Task: estimate the ML-r2SCAN+rVV10 with HSE06 band edges result for the point defect Hᵢ in Te (tellurium) (space group P3₁21, No. 152) (at the defect's most favorable μ limit) (remark: further charges may be stable).
Answer: defect formation energy with EF halfway between the VBM and CBM 1.69 eV

Task: estimate the ML-r2SCAN with HSE06 band edges result for the point defect Cuᵢ in BiCdO₂Br (space group Cmcm, No. 63) (at the defect's most favorable μ limit) (remark: further charges may be stable).
Answer: defect formation energy with EF halfway between the VBM and CBM 1.32 eV

Task: estimate the ML-r2SCAN with HSE06 band edges result for the point defect Se(Zn) in ordered ZnSe₀.₈₇₅S₀.₁₂₅ (space group F4̄3m, No. 216) (at the defect's most favorable μ limit) (remark: further charges may be stable).
Answer: defect formation energy with EF halfway between the VBM and CBM 1.82 eV

Task: estimate the ML model of the study of a defect (r2SCAN+rVV10, against HSE06's band edges) result for the point defect N(S) in InHg₂AgS₄ (space group Cm, No. 8) (remark: further charges may be stable).
Answer: ΔHf of the defect at EF = E_VBM + Eg/2 in its most favorable growth limit 3.77 eV

Q: What does ML-r2SCAN with HSE06 band edges give for the point defect Mg(As) in Mg₂Ag₃AsO₆ (space group C2/m, No. 12) (at the defect's most favorable μ limit) (remark: further charges may be stable)?
A: The defect formation energy with EF halfway between the VBM and CBM is 2.59 eV.

Task: estimate the ML model of the study of a defect (r2SCAN, against HSE06's band edges, with one trapped carrier's self-interaction removed) result for Sc on Ti's site in Ba2TiO4 (space group I4/mmm) (remark: further charges may be stable).
Answer: ΔHf of the defect at EF = E_VBM + Eg/2 in its most favorable growth limit -0.27 eV

Task: estimate the ML-r2SCAN with HSE06 band edges result for the point defect Cr(Sn) in Sn₂V₂Sr₂O₁₁ (space group P1, No. 1) (at the defect's most favorable μ limit) (remark: further charges may be stable).
Answer: defect formation energy with EF halfway between the VBM and CBM 0.49 eV

Q: What does ML-r2SCAN+rVV10 with HSE06 band edges give for the point defect V(Au) in GaInCuAuTe₄ (space group I4̄, No. 82) (at the defect's most favorable μ limit) (remark: further charges may be stable)?
A: The defect formation energy with EF halfway between the VBM and CBM is -0.13 eV.

Q: What does ML-r2SCAN with HSE06 band edges give for interstitial H in CuNb3O8 (space group P21/c) (in the growth that favours it most) (remark: further charges may be stable)?
A: The defect formation energy with EF halfway between the VBM and CBM is 1.06 eV.

Q: What does an ML model of the study of a defect (r2SCAN+rVV10, against HSE06's band edges) give for the point defect Rh(In) in InP (indium(III) phosphide) (space group F4̄3m, No. 216) (remark: further charges may be stable)?
A: The ΔHf of the defect at EF = E_VBM + Eg/2 in its most favorable growth limit is 2.63 eV.

Task: estimate the ML-r2SCAN+rVV10 with HSE06 band edges result for the point defect Se(B) in Sc₃Y₂B₅Se₁₅ (space group P1̄, No. 2) (at the defect's most favorable μ limit) (remark: further charges may be stable).
Answer: defect formation energy with EF halfway between the VBM and CBM 1.56 eV

Task: estimate the ML model of the study of a defect (r2SCAN, against HSE06's band edges, with one trapped carrier's self-interaction removed) result for the point defect Cs(Ca) in ordered Ba₀.₂₅Ca₀.₇₅O (space group P4₂/mnm, No. 136) (remark: further charges may be stable).
Answer: ΔHf of the defect at EF = E_VBM + Eg/2 in its most favorable growth limit 0.71 eV

Task: estimate the ML-r2SCAN+rVV10 with HSE06 band edges result for the point defect N(Te) in B3 calcium monotelluride (at the defect's most favorable μ limit) (remark: further charges may be stable).
Answer: defect formation energy with EF halfway between the VBM and CBM 2.16 eV

Task: estimate the ML model of the study of a defect (r2SCAN+rVV10, against HSE06's band edges) result for Sn on As's site in AsS2 (space group P21) (remark: further charges may be stable).
Answer: ΔHf of the defect at EF = E_VBM + Eg/2 in its most favorable growth limit 0.89 eV

Q: What does an ML model of the study of a defect (r2SCAN+rVV10, against HSE06's band edges) give for the point defect O(As) in Hf₂Ca₅As₆ (space group Pba2, No. 32) (remark: further charges may be stable)?
A: The ΔHf of the defect at EF = E_VBM + Eg/2 in its most favorable growth limit is 1.00 eV.